# Learned estimates of DFT results

Calculations on RbTlVSeS2 (C2/m, no. 12) with ML-r2SCAN with spin–orbit coupling yield a conduction-band spin splitting of 0.0 meV.
With ML-r2SCAN with spin–orbit coupling, we obtain for NaY(TeO3)2 (Pnma, no. 62) a conduction-band spin splitting of 0.0 meV.
Calculations on Zn17H11BrO2 (P21) with ML-r2SCAN with spin–orbit coupling yield a conduction-band spin splitting of 0.3 meV.
With ML-r2SCAN with spin–orbit coupling, we obtain for Ba2PrBiO6 (R-3, no. 148) a conduction-band spin splitting of 0.0 meV.
With ML-r2SCAN with spin–orbit coupling, we obtain for YF3 (P63/m, no. 176) a conduction-band spin splitting of 0.0 meV.
With ML-r2SCAN with spin–orbit coupling, we obtain for BiSCl (Pnma, no. 62) a conduction-band spin splitting of 0.0 meV.
With ML-r2SCAN with spin–orbit coupling, we obtain for AgZnCl5 (C2/c) a conduction-band spin splitting of 0.0 meV.
Calculations on Rb3NdAs2O6 (P-3m1, no. 164) with ML-r2SCAN with spin–orbit coupling yield a conduction-band spin splitting of 0.0 meV.
Calculations on Sm4H10Cl12Mn2 (Cc, no. 9) with ML-r2SCAN with spin–orbit coupling yield a conduction-band spin splitting of 2.7 meV.
Calculations on Cd2(SO4)(OH)2 (C2/c) with ML-r2SCAN with spin–orbit coupling yield a conduction-band spin splitting of 0.0 meV.
With ML-r2SCAN with spin–orbit coupling, we obtain for LiTiPSe5 (P-1, no. 2) a conduction-band spin splitting of 0.0 meV.
Calculations on LaAgW2O8 (C2/m, no. 12) with ML-r2SCAN with spin–orbit coupling yield a conduction-band spin splitting of 0.0 meV.
With ML-r2SCAN with spin–orbit coupling, we obtain for Pb2SeO5 (C2/c) a conduction-band spin splitting of 0.0 meV.
With ML-r2SCAN with spin–orbit coupling, we obtain for AsO2F (Cc, no. 9) a conduction-band spin splitting of 0.0 meV.
Calculations on BaSrTl2P2S8 (P1, no. 1) with ML-r2SCAN with spin–orbit coupling yield a conduction-band spin splitting of 12.6 meV.
With ML-r2SCAN with spin–orbit coupling, we obtain for Te4H7N3O5S (Cc, no. 9) a conduction-band spin splitting of 31.7 meV.